These calculated values have been blurred a little, so none is exact

crystal, symmetry, case, theory, binding energy (positive if they attract) (In_Hf(-1) + Cu_i(+1) → In_Hf–Cu_i(0)) [eV]
monoclinic HfO2, P21/c, In substituting for Hf paired with a Cu interstitial, approximate HSE06, 0.22